Surrogate-model predictions

* film of hexagonal NbSi2(0001) on orthorhombic Y4C5(010): ML-r2SCAN+rVV10 work of separation per unit area 3 J/m^2
* film of L12 PaIr3(100) on W5Si3-type V5Si3(100): ML-r2SCAN+rVV10 work of separation per unit area 5.6 J/m^2
* film of rhombohedral La4Ti3O12(01-12) on cubic Rb2S(111): ML-r2SCAN+rVV10 work of separation per unit area 1 J/m^2
* film of cubic YZn(100) on monoclinic ZnSiO3(110): ML-r2SCAN+rVV10 (remark: this method failed a lab check: work of separation) work of separation per unit area 2.4 J/m^2
* film of trigonal Ag2BaS2(0001) on tetragonal Bi2O2Se(101): ML-r2SCAN+rVV10 work of separation per unit area 0.7 J/m^2
* film of γ-Ni(100) on hexagonal Pt2Ge(11-21): ML-r2SCAN+rVV10 work of separation per unit area 3.7 J/m^2
* R-3m Bi3Se4(0001) on Pm-3n Nb3Te(100): ML-r2SCAN+rVV10 work of separation per unit area 2.6 J/m^2
* film of cubic TbHg(110) on hexagonal TaB2(10-12): ML-r2SCAN+rVV10 work of separation per unit area 3.1 J/m^2
* film of CsCl-type HoRh(110) on cubic SrTiO3(110): ML-r2SCAN+rVV10 (remark: this method failed a lab check: work of separation) work of separation per unit area 1.9 J/m^2
* film of tetragonal CoGa3(111) on hexagonal TaB2(10-11): ML-r2SCAN+rVV10 work of separation per unit area 2.2 J/m^2
* film of cubic AuZn(100) on tetragonal HfH2(112): ML-r2SCAN+rVV10 work of separation per unit area 2.6 J/m^2
* film of tetragonal AlGaAs2(112) [zincblende (110)] on cubic Ge(110): ML-r2SCAN+rVV10 work of separation per unit area 2.1 J/m^2
* film of 4H SiC(0001)B on monoclinic V2O5(001): ML-r2SCAN+rVV10 work of separation per unit area 1.6 J/m^2
* film of AlB2-type ThNi2(10-11) on cubic LaPd3(111): ML-r2SCAN+rVV10 work of separation per unit area 2.6 J/m^2
* film of tetragonal SnF4(001) on tetragonal LaOBr(001): ML-r2SCAN+rVV10 work of separation per unit area 0.5 J/m^2
* film of hexagonal SrAgP(10-14) on orthorhombic NaAlF4(010): ML-r2SCAN+rVV10 work of separation per unit area 0.4 J/m^2
* film of orthorhombic MoP2(010) on trigonal Pr2O2S(01-11): ML-r2SCAN+rVV10 (remark: this method failed a lab check: work of separation) work of separation per unit area 0.7 J/m^2
* film of rhombohedral perovskite LaCuO3(10-14) on MgCu2-type HfMo2(100): ML-r2SCAN+rVV10 work of separation per unit area 5 J/m^2
* P4/nmm SrHCl(001) on Fd-3m Ge(111): ML-r2SCAN+rVV10 work of separation per unit area 0.3 J/m^2
* Cmcm Hf3AlN(001) on I41/amd YSi2(103): ML-r2SCAN+rVV10 work of separation per unit area 2.5 J/m^2
* film of orthorhombic CoB(210) on face-centered cubic Al(100): ML-r2SCAN+rVV10 work of separation per unit area 3.4 J/m^2
* film of cubic TiIr3(111) on cubic Ca(100): ML-r2SCAN+rVV10 work of separation per unit area 2.6 J/m^2
* film of hexagonal TaS2(0001) on cubic BeS(111)A: ML-r2SCAN+rVV10 (remark: this method failed a lab check: work of separation) work of separation per unit area 0.7 J/m^2
* film of MgCu2-type HfMo2(110) on C49 ZrSi2(010): ML-r2SCAN+rVV10 work of separation per unit area 4.5 J/m^2